Neither calculated nor measured, every value below is a machine-learned model's estimate of what the named method would find. Some random noise has been added.

For a complex of one vacancy and one Sb on adjoining lattice sites in germanium with vanadium at an interstitial site attached, the capture energy (drop in energy on adding one neutral interstitial to the neutral cluster) expected from surrogate HSE06 is about 2.83 eV.
Checked the surrogate HSE06 interstitial detachment energy (cost of moving the added interstitial far from the cluster, all species neutral) for the complex formed when the Pd_i defect joins the vacancy-centred CV cluster in germanium and got 3.27 eV.
The value we adopt for the surrogate HSE06 binding energy (drop in energy from two distant neutral defects to one neutral pair) of the Bi-on-Ge substitution and an extra N atom between lattice sites in adjacent positions in the Ge lattice is 0.9 eV.
[surrogate HSE06] The binding energy for the nearest-neighbour pair of substitutional Pt on the Si site and a single Ti interstitial in silicon (remark: all defects neutral) is 1.9 eV.
As for the Ag interstitial with W on the Ge sublattice as its nearest neighbour in SiGe (remark: all defects neutral), the pairwise binding energy with surrogate HSE06 comes out at 1.5 eV.
The surrogate HSE06 number for the interstitial trapping energy of the Hf interstitial trapped by the dopant-decorated vacancy SeV in Si (Fd-3m) (remark: all defects neutral) is about 3.41 eV.
We report the surrogate HSE06 complex binding energy (sum of the two neutral formation energies minus that of the neutral pair) for SiGe (F-43m) containing S at a site normally held by Si and the O interstitial as nearest neighbours as 0.52 eV.
For substitutional vanadium on the Si site paired with the Br-on-Ge substitution at nearest-neighbour distance in SiGe, ordered as zinc blende (the real alloy is random), we find the surrogate HSE06 binding energy (neutral pair relative to its separate neutral parts, positive if bound) to be 1.6 eV.
